Within ML-r²SCAN+rVV10, CdIn2SnAs4 (cadmium indium tin arsenide) (space group I-42m) is found to have a theoretical minimum κ_L of 0.510 W m-1 K-1.
Within ML-r²SCAN+rVV10, Zr2Te3Se (space group P-3m1) (remark: probably metallic, and in good metals electrons carry most of the heat) is found to have a theoretical minimum κ_L of 0.384 W m-1 K-1.
the Zr-Ni compound Zr2Ni7 (space group C2/m) was studied in ML-DFT-r2SCAN (remark: probably metallic, and in good metals electrons carry most of the heat), where its theoretical minimum κ_L equals 1.23 W m-1 K-1.
LaMnGaO5 (lanthanum manganese gallium oxide) (space group Pbam) was studied in ML-r²SCAN+U, where its theoretical minimum κ_L equals 1.51 W m-1 K-1.
VI3 (space group P-1) was studied in ML-r²SCAN+U+rVV10, where its theoretical minimum κ_L equals 0.273 W m-1 K-1.
Within ML-DFT-r2SCAN, the Ba-Mg-Cu compound BaMgCu2 (space group P63/mmc) (remark: probably metallic, and in good metals electrons carry most of the heat) is found to have a theoretical minimum κ_L of 0.457 W m-1 K-1.
the Zr-Zn-Fe-Pt compound Zr7Zn7Fe15Pt2 (space group Fm-3m) was studied in ML-DFT-r2SCAN (remark: probably metallic, and in good metals electrons carry most of the heat), where its theoretical minimum κ_L equals 0.92 W m-1 K-1.
Within ML-DFT-r2SCAN, Zr3InC2 (zirconium indium carbide) (space group P-6) (remark: probably metallic, and in good metals electrons carry most of the heat) is found to have a theoretical minimum κ_L of 1.20 W m-1 K-1.
Ta2Ti6NbRu (space group I41md) was studied in ML-DFT-r2SCAN (remark: probably metallic, and in good metals electrons carry most of the heat), where its theoretical minimum κ_L equals 0.817 W m-1 K-1.
Within ML-DFT-r2SCAN, YZrMn17 (space group P1) (remark: probably metallic, and in good metals electrons carry most of the heat) is found to have a theoretical minimum κ_L of 0.99 W m-1 K-1.
Within ML-DFT-r2SCAN, AgYGeO4 (space group I-4) is found to have a theoretical minimum κ_L of 0.819 W m-1 K-1.
TaTi6Sb3Pd (space group R-3) was studied in ML-DFT-r2SCAN (remark: probably metallic, and in good metals electrons carry most of the heat), where its theoretical minimum κ_L equals 0.831 W m-1 K-1.
Within ML-DFT-r2SCAN, the Ba-Pt-Mg compound Ba6PtMg (space group P-31c) (remark: probably metallic, and in good metals electrons carry most of the heat) is found to have a theoretical minimum κ_L of 0.200 W m-1 K-1.
PdSnGe (palladium tin germanide) (space group P3m1) was studied in ML-DFT-r2SCAN (remark: probably metallic, and in good metals electrons carry most of the heat), where its theoretical minimum κ_L equals 0.546 W m-1 K-1.
Si28H28CoN2O12 (space group P-1) was studied in ML-r²SCAN+rVV10, where its theoretical minimum κ_L equals 0.94 W m-1 K-1.
Zr2Si2TeS (space group I41/amd) was studied in ML-DFT-r2SCAN (remark: probably metallic, and in good metals electrons carry most of the heat), where its theoretical minimum κ_L equals 0.88 W m-1 K-1.
the Sr-Er-Al compound SrEr4Al5 (space group P4/mmm) was studied in ML-DFT-r2SCAN (remark: probably metallic, and in good metals electrons carry most of the heat), where its theoretical minimum κ_L equals 0.588 W m-1 K-1.
Within ML-DFT-r2SCAN, BiN (space group Fm-3m) is found to have a theoretical minimum κ_L of 0.774 W m-1 K-1.
the Ag-Zn compound Ag2Zn (space group P63/mcm) was studied in ML-DFT-r2SCAN (remark: probably metallic, and in good metals electrons carry most of the heat), where its theoretical minimum κ_L equals 0.635 W m-1 K-1.
MgIrP (space group P-62m) was studied in ML-DFT-r2SCAN (remark: probably metallic, and in good metals electrons carry most of the heat), where its theoretical minimum κ_L equals 1.04 W m-1 K-1.
Within ML-DFT-r2SCAN, ScRh2As2 (scandium rhodium arsenide) (space group I4/mmm) (remark: probably metallic, and in good metals electrons carry most of the heat) is found to have a theoretical minimum κ_L of 0.785 W m-1 K-1.
the Ca-Ni-Mg compound Ca4NiMg3 (space group Pmm2) was studied in ML-DFT-r2SCAN (remark: probably metallic, and in good metals electrons carry most of the heat), where its theoretical minimum κ_L equals 0.555 W m-1 K-1.
SeF4 (selenium tetrafluoride) (space group P212121) was studied in ML-r²SCAN+U, where its theoretical minimum κ_L equals 0.530 W m-1 K-1.
TiTa2C2 (space group C2/c) was studied in ML-DFT-r2SCAN (remark: probably metallic, and in good metals electrons carry most of the heat), where its theoretical minimum κ_L equals 1.23 W m-1 K-1.
AuSiSb (space group Pbca) was studied in ML-DFT-r2SCAN, where its theoretical minimum κ_L equals 0.573 W m-1 K-1.
Within ML-DFT-r2SCAN, La2RhIr3P4 (lanthanum rhodium iridium phosphide) (space group P-4m2) (remark: probably metallic, and in good metals electrons carry most of the heat) is found to have a theoretical minimum κ_L of 0.89 W m-1 K-1.
Within ML-r²SCAN+rVV10, NaAc(IO3)4 (space group Fddd) is found to have a theoretical minimum κ_L of 0.657 W m-1 K-1.
Within ML-DFT-r2SCAN, Ba8InAg4Pd5Au3 (space group P63/m) (remark: probably metallic, and in good metals electrons carry most of the heat) is found to have a theoretical minimum κ_L of 0.338 W m-1 K-1.
Within ML-DFT-r2SCAN, BaSrCu4Ge2 (barium strontium copper germanide) (space group P-6m2) (remark: probably metallic, and in good metals electrons carry most of the heat) is found to have a theoretical minimum κ_L of 0.597 W m-1 K-1.
GdIr9Ge4 (gadolinium iridium germanide) (space group P4/mmm) was studied in ML-DFT-r2SCAN (remark: probably metallic, and in good metals electrons carry most of the heat), where its theoretical minimum κ_L equals 0.84 W m-1 K-1.
Y9Ti2Ru7Rh6 (space group P4/mmm) was studied in ML-DFT-r2SCAN (remark: probably metallic, and in good metals electrons carry most of the heat), where its theoretical minimum κ_L equals 0.822 W m-1 K-1.
Within ML-DFT-r2SCAN, YBeSe3 (yttrium beryllium selenide) (space group P321) is found to have a theoretical minimum κ_L of 0.525 W m-1 K-1.